Estimates for ideal, clean interfaces

| compound | theory | remark | work of separation [J m⁻²] |
|---|---|---|---|
| orthorhombic ZrPtGe (100) grown on orthorhombic CoAsS (100) | ML-predicted r²SCAN+rVV10 | this method failed a lab check: work of separation | 3.11 |
| C2/c Pd5B2(100) on I4/mcm W5Si3(101) | ML-predicted r²SCAN+rVV10 | - | 4.02 |
| P4/nmm BaZrN2(001) on P3121 Se(10-10) | ML-predicted r²SCAN+rVV10 | - | 0.72 |
| Pna21 ZnGeN2(010) on P21/m HfSe3(001) | ML-predicted r²SCAN+rVV10 | - | 0.35 |
| Pb (111) on top of N-terminated TaN (101̄2) (tungsten carbide structure) | ML-predicted r²SCAN+rVV10 | this method has passed no lab check, and failed one on pairs that react | 0.98 |
| Fe (110) on top of CaSnO₃ (001) (orthorhombic perovskite type) | ML-predicted r²SCAN+rVV10 | this method failed a lab check: a work of adhesion's change between two substrates | 2.44 |
| orthorhombic RuB₂ (100) grown on rhombohedral Y₂C (0001) | ML-predicted r²SCAN+rVV10 | - | 3.3 |
| hexagonal Nb₅N₆ (0001) grown on hexagonal Ti (101̄1) | ML-predicted r²SCAN+rVV10 | - | 5.52 |
| cubic FeCo (110) grown on bcc Ta (100) | ML-predicted r²SCAN+rVV10 | - | 4.28 |
| Pm-3m MgAg(111) on Fm-3m ScB12(111) | ML-predicted r²SCAN+rVV10 | - | 2.84 |
| 4H SiC(10-10) on Fm-3m PbS(100) | ML-predicted r²SCAN+rVV10 | - | 1.79 |
| tetragonal V₅Si₃ (110) grown on cubic LaCd (111) | ML-predicted r²SCAN+rVV10 | - | 2.67 |